These calculated values have been blurred a little, so none is exact

Compound; Symmetry; Case; Theory; Remark; Result
corundum (aluminium oxide); -; Ca_{Al}–V_{Al}; approximate HSE06; "Ca_Al–v_Al(-4) may not be converged; Ca_Al–v_Al can rearrange into a lower defect"; transition level above valence band (-3/-4) 2.85 eV
InGaZnO4; P2/m; Hf on In's site next to a vacancy of O, an ordered alloy; approximate HSE06; -; binding energy (positive if they attract) (between neutral defects) -0.28 eV
wurtzite GaN; P63mc; Al on Ga's site next to Sn on Ga's site; approximate HSE06; -; binding energy (positive if they attract) (between neutral defects) 0.13 eV
HfO2; Pca21; N on O's site next to Ta on Hf's site; approximate HSE06; "some electrons of N_O–Ta_Hf(-4) may be the host's own; some electrons of Ta_Hf(-3) may be the host's own"; binding energy (positive if they attract) (N_O(-1) + Ta_Hf(-3) → N_O–Ta_Hf(-4)) -0.12 eV
elemental silicon (Si); -; Zn_{Si}–Cr_{i}; approximate HSE06; -; transition level above valence band (+1/0) 0.27 eV
hafnium zirconate (HfZrO4); #7; Ta_{Hf}–Y_{Zr}, ordered arrangement of the alloy atoms; approximate HSE06; -; transition level below conduction band (+1/0) 5.58 eV
bixbyite indium sesquioxide; #206; Al_{In}–Al_{In}; approximate HSE06; -; transition level above valence band (+1/0) 0.92 eV
monoclinic ZrO2; P21/c; Ti on Zr's site next to interstitial O; approximate HSE06; -; transition level above valence band (+1/0) 1.37 eV